Approximate values from a learned model for real and hypothetical materials (not simulated directly).

We ran ML-r2SCAN+rVV10 with HSE06 band edges on the Zr(0001)–NaF(110) interface and found that its electron barrier height is 1.75 eV.
When Mg7Al2AgPd2 (#107) is calculated with ML-DFT-r2SCAN, the estimated band gap is 0.00 eV.
When the BiSbTe4(001) surface (#2) (from the bulk band edges) is calculated with ML-DFT-r2SCAN, the ionization potential is 5.00 eV.
When Zn migration by the vacancy mechanism in ZnAl2O(LaO3)2 (R-3c) (charge: 2, path: the easiest) is calculated with ML-r2SCAN on a learned potential's paths, the migration energy barrier is 2.10 eV.
We ran ML-r2SCAN+rVV10 on TiAl(101) on Ti2N(111) (anti-rutile structure) (remark: this method failed a lab check) and found that its separation work is 3.10 J/m^2.
When the NbPd3(112)/YPO4(110) interface is calculated with ML-r2SCAN+rVV10 with HSE06 band edges (remark: this method failed a lab check), the electron barrier height is 3.15 eV.
We ran ML-r2SCAN+rVV10 with HSE06 band edges on the MgO(100)/SrF2(111) heterojunction, fit 2 and found that its valence band offset ΔE_v (positive if lower in SrF2) is 3.49 eV.
We ran ML-DFT-r2SCAN on FeCu6Zn12 (#148) and found that its plasma frequency is 4.74 eV.
When VNi2Ga on top of InGaP2(110) is calculated with ML-r2SCAN with HSE06 band edges (remark: this method failed a lab check), the electron barrier height is 0.70 eV.
When Sc7Zn3 (#71) is calculated with ML-DFT-r2SCAN, the bulk modulus B_0 is 68 GPa.
When Hg3BeS4 (#144) is calculated with ML-r2SCAN+rVV10, the valence-band hole effective mass is 1.01 mₑ.
When La2SiO5(10-1) on top of As2Se3(010) is calculated with ML-r2SCAN+rVV10 (remark: this method failed a lab check), the ideal work of separation (W_sep) is 0.44 J/m^2.